Estimates, from a fitted model

Columns: ML-estimated thermal conductivity λ [W m⁻¹ K⁻¹]; ML-estimated bulk modulus [GPa]; ML-estimated Young's modulus E [GPa]
Cd0.99Be0.01Se | 5.3 53 42.4
RhOCl | 14.3 41.0 68
IBr5 | 0.58 8.6 13.5
Y0.04InSb0.96Se3 | 0.63 33.3 37.4
Sn2InCsS5 | 0.77 26.9 38.7
Pd3K2S4 | 2.24 25.8 26.6
Al2K2Si3O10 | 3.09 59 94
Cs4KAsW3O14 | 0.94 36.8 44.5
CuNaBr3 | 0.81 14.3 17.5
Tl2PF5 | 0.74 13.7 16.0
GeO | 6.4 39.6 74
K3Bi2I6Cl3 (P-3m1) | 0.281 14.0 17.4
Cu3SiP7 | 3.88 92 139
RbGaTe2 | 1.16 17.7 25.6
Fe5Lu3O12 | 5.8 163 194
Hg0.54Cd0.46Te | 1.16 39.7 38.1